{"formula": "La12S3N4O9", "sg": "No. 1", "xc": "ML-DFT (r2SCAN)", "formation energy with SOC [eV per atom]": -2.91}
{"formula": "Ac2LaZnIn6", "sg": "No. 65", "xc": "ML-DFT (r2SCAN)", "absorption cross section per particle volume (C_abs/V) for a small sphere immersed in water, 400 to 700 nm [μm²/μm³]": 16.6}
{"formula": "Nb5Co4P4", "sg": "No. 87", "xc": "ML-DFT (r2SCAN)", "spectral reflectance R(λ) at 450 nm [%]": 51.0}
{"formula": "Si3Bi", "sg": "No. 123", "xc": "ML-r2SCAN+rVV10", "interband ε2 at 3 eV": 19.8}
{"formula": "Ge3SeP2", "sg": "No. 12", "xc": "ML-DFT (r2SCAN)", "ρ_calc [g/cc]": 4.20}
{"formula": "YIr3Cu2", "sg": "No. 191", "xc": "ML-DFT (r2SCAN)", "solar absorptance αs (opaque) [%]": 32.8}
{"formula": "ScCo2As2", "sg": "No. 57", "xc": "ML-DFT (r2SCAN)", "vibrational free energy at 298 K [meV atom⁻¹]": -7}
{"formula": "SrHfOF4", "sg": "No. 57", "xc": "ML-DFT (r2SCAN)", "P-wave velocity VP [km s⁻¹]": 4.60}